# Surrogate-model predictions for known or invented materials (not calculations)

monolayer GaS on Cu(111) / ML-r²SCAN+rVV10 with HSE06 band edges (remark: this method failed a lab check) / electron barrier 0.55 eV
NbSe2–1L-phosphorene interface / ML-r²SCAN+rVV10 with HSE06 band edges (remark: this method failed a lab check) / electron barrier 1.33 eV
Ag (110)–1L-SnS2 interface / ML-r²SCAN+rVV10 with HSE06 band edges (remark: this method failed a lab check) / electron barrier 0.14 eV
AuAl2 (111)–1L-WSe2 interface / ML-r²SCAN+rVV10 with HSE06 band edges (remark: this method failed a lab check) / electron barrier 0.73 eV